ML estimates for possibly hypothetical materials

crystal  method  remark  modulus of elasticity in tension [GPa]
amorphous Fe54In28Ga18 oxynitride with 11% N  ML-r²SCAN+rVV10  a learned potential made the glass  107
amorphous C72H28 at 2.063 g/cm³  ML-r²SCAN+rVV10  a learned potential made the glass  197
amorphous Ta60Bi40 oxide  ML-r²SCAN+rVV10  a learned potential made the glass  71
a-(MgO)0.51(SnO2)0.34(SiO2)0.15  ML-r²SCAN+rVV10  a learned potential made the glass  122
Co58Zr25Fe17 metallic glass  ML-DFT (r2SCAN)  a learned potential made the glass; the modulus is about 15% above a fully relaxed glass's  126
a-Sn24Sb35Se41  ML-r²SCAN+rVV10  a learned potential made the glass  27.0
Zr85Pt11Si4 metallic glass  ML-DFT (r2SCAN)  a learned potential made the glass; the modulus is about 15% above a fully relaxed glass's  76
a-Sn2As46Te52  ML-r²SCAN+rVV10  a learned potential made the glass  20.3
a-In1Te44S55  ML-r²SCAN+rVV10  a learned potential made the glass  15.8
a-As17Te74S9  ML-r²SCAN+rVV10  a learned potential made the glass  18.7
a-Si45Te55  ML-r²SCAN+rVV10  a learned potential made the glass  24.1
amorphous Si75Hf20Co5 oxide  ML-r²SCAN+rVV10  a learned potential made the glass  70